Formula & Symmetry & Case & Functional & Solution energy relative to the elemental solute [eV] \\
\hline
Cr & Pm3̄n & dilute Ba dopant & ML-DFT-r2SCAN & 7.0 \\